Estimates, from a fitted model

# ML-estimated band-gap energy [eV]; ML-estimated energy of formation [eV/atom]; ML-estimated Debye temperature θ_D [K]; ML-estimated thermal conductivity [W/(m K)]
La0.99In0.01As3O9 = 4.9 -2.0 360 3.01
TlCu2.53Ag0.47TiS4 [P-43m] = 1.7 -0.70 230 0.95
Zn0.07Fe0.93Te = 0.61 -0.17 190 2.59
Ti3N4 (trititanium tetranitride) = 0.9 -1.6 770 7.1
Cd4AlRb7Cl18 = 4.9 -1.9 180 0.70
Sn3Cs8Yb2As6S22 = 1.8 -1.0 170 0.64
Ni3Mg5S8 = 1.1 -1.2 400 2.62
SmNaCs2Br6 = 5.1 -2.2 140 0.487
Sr6Fe4Mg3O24 [P-1, triclinic] = 1.4 -2.1 390 2.50
Ar0.8Cu0.2 [Fm-3m] = 6.5 -0.15 140 3.05
Sn2CsI5 = 2.4 -0.8 110 0.368
Ba3GeSb2Se8 = 1.1 -1.2 180 0.477
CsNbHf2O7 = 3.9 -3.3 360 1.25
K2Co0.9Cd0.1Se2 = 1.8 -1.0 180 1.13
Ca0.7Hg0.3Se = 2.2 -1.6 210 0.98
CaCd1.99Hg0.01P2 = 1.6 -0.70 310 3.43
As2Br3F13 = 3.5 -1.5 160 1.13
Ga1.9C0.1PdI8 = 1.9 -0.45 110 0.69
IrBiTi = 1.5 -0.58 240 8.0
In0.2Al0.8P = 2.4 -0.69 450 17.5
Eu(LiSe)2 [I41/amd] = 2.3 -1.8 270 2.71
Cd2IN = 2.1 -0.18 190 2.43
Be3K2Te4 [Ibam, orthorhombic] = 2.9 -0.75 200 1.99
BaHo0.2Y0.8AgTe3 = 1.4 -1.4 180 0.78
In2ZnO3S = 2.7 -1.7 370 6.0
Ba2Sb2O7 = 3.8 -2.4 440 2.98
Pt2NCl = 1.1 0.06 210 14.4
Ag3SBr0.35I0.65 = 1.0 -0.21 140 0.229
BPb6Br0.9Cl0.1O7 = 2.9 -1.5 180 0.79
Co2Ca3S6 = 1.2 -1.5 310 1.96
ZnSrSeO = 3.1 -2.0 290 2.43
RhFeBa3O6 = 1.4 -2.3 320 1.75